trigonal Pa$_{3}$Ge$_{2}$InB$_{8}$Sb(0001) in P3m1; ML-DFT-r2SCAN; specific surface energy: 0.18 J/m2
orthorhombic BiSbSe$_{2}$O in Pnma; ML-HSE06+D3; estimated bandgap: 1.29 eV
orthorhombic BaNdGaO$_{4}$ in P2$_{1}$2$_{1}$2$_{1}$, tantalum incorporated on the neodymium sublattice (TaNd), in the growth regime where the defect forms most readily; ML-r²SCAN with HSE06 band edges (remark: further charges may be stable); defect formation enthalpy with the Fermi energy at midgap: 1.66 eV
monolayer WSSe (S side down) on V(100); ML-r²SCAN+rVV10 with HSE06 band edges (remark: this method failed a lab check); n-type SBH: 0.95 eV
CuSe$_{2}$Cl homobilayer; ML-r²SCAN+rVV10 (remark: this method failed a lab check); W$_{sep}$: 0.284 J/m2
AlP/Ga0.25Al0.75P on InP(110); ML-HSE06+SOC (remark: this method failed a lab check); conduction band offset E$_{c}$(Ga$_{0.25}$Al$_{0.75}$P) − E$_{c}$(AlP): 0.04 eV
Ag3Mg3In in Cm, (31-1) surface; ML-DFT-r2SCAN; specific surface energy: 0.80 J/m2
cubic BaCd$_{3}$Te$_{4}$ in P$\bar{4}$3m, indium incorporated on the cadmium sublattice (InCd); ML-DD-RSH-CAM (remark: further charges may be stable); (+/0) donor level above the valence band: 1.96 eV
crystalline Nb$_{3}$W gate electrode on amorphous HfO$_{2}$, interfacial oxygen 4.5 nm⁻²; ML-DFT-r2SCAN (remark: a learned potential made the glass); unrelaxed work of adhesion: 3.28 J/m2
rhombohedral Y$_{6}$SeO$_{12}$ in R$\bar{3}$, yttrium vacancy hopping, ion charge: 3, path: the easiest; ML-r²SCAN on a learned potential's paths; E$_{m}$: 2.62 eV
monoclinic Sc$_{5}$Ni$_{3}$Ge$_{6}$RhAu$_{7}$ in C2; ML-DFT-r2SCAN; estimated bandgap: 0.00 eV
KTbOsO6 in R-3c; ML-DFT-r2SCAN; shear modulus G: 25.8 GPa
monoclinic C$_{7}$H$_{7}$BO$_{3}$(010) in Cc; ML-r²SCAN+rVV10; specific surface energy: 0.18 J/m2
monoclinic ordered Ba$_{0.125}$Sr$_{0.375}$Ca$_{0.5}$Sn$_{2}$ in P2/m; ML-DFT-r2SCAN; bulk modulus B: 38.9 GPa
glassy P$_{43}$Te$_{57}$; ML-r²SCAN with HSE06's shift (remark: a learned potential made the glass; this method failed a lab check); estimated optical band gap E$_{g}$ from the Tauc plot: 0.59 eV
tetragonal Bi$_{2}$Fe$_{2}$Ga$_{2}$O$_{9}$ in I$\bar{4}$; ML-r²SCAN+U; electron band mass: 12.0 m₀
V6CuAu in Pm-3; ML-DFT-r2SCAN; shear modulus G: 83 GPa
TaN (10$\bar{1}$0) [P$\bar{6}$2m]/orthorhombic Cu$_{3}$AsS$_{4}$ (010) interface; ML-r²SCAN+rVV10 with HSE06 band edges (remark: this method failed a lab check); n-type SBH: 0.40 eV
glassy Ta$_{0.68}$Al$_{0.17}$B$_{0.15}$O$_{2.18}$; ML-r²SCAN+rVV10 (remark: a learned potential made the glass); energy of formation: -2.98 eV atom⁻¹
BiAlSe3 in Ama2; ML-r²SCAN and r²SCAN+rVV10; optical permittivity ε$_{opt}$: 7.54
orthorhombic ZnSiN$_{2}$ (010)/ZrO$_{2}$ (110) [P4$_{2}$/mnm] heterojunction; ML-r²SCAN+rVV10 with HSE06 band edges; valence band offset E$_{v}$(ZnSiN$_{2}$) − E$_{v}$(ZrO$_{2}$): 1.20 eV
IrSi$_{3}$ gate electrode on amorphous ZrO$_{2}$, interfacial oxygen 7 nm⁻²; ML-DFT-r2SCAN (remark: a learned potential made the glass); unrelaxed work of adhesion: 3.08 J/m2
orthorhombic CdLa$_{2}$O$_{4}$ in C222$_{1}$, nitrogen incorporated on the oxygen sublattice (NO); ML-DFT-HSE06 (remark: further charges may be stable); (+/0) donor level above the valence band: 1.23 eV
glassy Zr$_{0.43}$La$_{0.36}$Ge$_{0.21}$O$_{1.82}$; ML-r²SCAN with HSE06's shift (remark: a learned potential made the glass; this method failed a lab check); estimated optical band gap E$_{g}$ from the Tauc plot: 5.30 eV